Rough figures, taken from calculations and perturbed at random.

Note on a substitutional Ga impurity (Al or In site) at the In<sub>0.5</sub>Al<sub>0.5</sub>As/InP(001) interface (0.72×10¹⁴ atoms/cm²): segregation energy from bulk InP with approximate r2SCAN is about 0.0 eV.
In the approximate HSE06 description of Cl<sub>O</sub>-O<sub>i</sub> in monoclinic zirconium oxide (remark: Cl_O–O_i(0) has rearranged away from the named sites), the metastable (0/-) thermodynamic transition level below the conduction band edge is about 3.2 eV.
This section concerns Ga<sub>As</sub>-H<sub>i</sub> in ZB gallium(III) arsenide, whose complex binding energy (E<sub>F</sub> = E<sub>v</sub> + E<sub>g</sub>/2, > 0 is attractive) in approximate HSE06 is about 0.92 eV.
Q: What is the approximate HSE06 complex binding energy (Ag<sub>Zn</sub><sup>-</sup> + Ga<sub>Zn</sub><sup>+</sup> → (Ag<sub>Zn</sub>-Ga<sub>Zn</sub>)<sup>0</sup>, > 0 is attractive) for Ag<sub>Zn</sub>-Ga<sub>Zn</sub> in wurtzite zinc(II) oxide (P6<sub>3</sub>mc, no. 186)? A: about 0.8 eV.
For a system consisting of a bilayer with GaS on top of WSi<sub>2</sub>N<sub>4</sub> (remark: this method failed a lab check: barrier for holes), the approximate r²SCAN+rVV10 with HSE06 band edges band offset VBM(bottom layer) − VBM(top layer) is about 1.22 eV.
The approximate HSE06 result for the complex binding energy (neutral pair from neutral constituents, > 0 is attractive) of B<sub>Si</sub>-O<sub>N</sub> in sinoite (disilicon dinitride oxide) is 6.01 eV.
In the case of Cu<sub>Ga</sub>-Li<sub>i</sub> in zinc blende gallium(III) arsenide, the complex binding energy (neutral pair from neutral constituents, > 0 is attractive) from approximate HSE06 is about 1.68 eV.
Using approximate r2SCAN, we find that the three-dimensional diffusion barrier (upper limit) for Ga diffusing interstitially in beryllia (BeO) (P6<sub>3</sub>mc, no. 186, wurtzite, q = +1) is about 2.35 eV.
In this work, the valence band offset (VBO, hole barrier) for amorphous Sr0.7Al0.3O1.15 on 4H-SiC (remark: a learned potential made the glass) at the approximate r²SCAN with hybrid band edges level is 1.6 eV.
Within the approximate HSE06 approximation, the complex binding energy (p-type limit, E<sub>F</sub> = E<sub>v</sub>, > 0 is attractive) for Cu on Ga's site next to Si on Ga's site in zinc-blende GaAs (F-43m) takes the value 0.3 eV.
The (-/3-) thermodynamic transition level above the valence band edge obtained with approximate HSE06 for V<sub>Hf</sub>-H<sub>i</sub> in hafnium dioxide (HfO<sub>2</sub>) (Pca2<sub>1</sub>, no. 29) is about 1.99 eV.
The approximate r2SCAN unrelaxed work of adhesion for MgPt on an amorphous SiO<sub>2</sub> substrate (remark: a learned potential made the glass) is about 1.03 J m-2.
For Bi2Te2S on WSe2, the band offset CBM(top layer) − CBM(bottom layer) expected from approximate r²SCAN+rVV10 with HSE06 band edges is -1.2 eV.
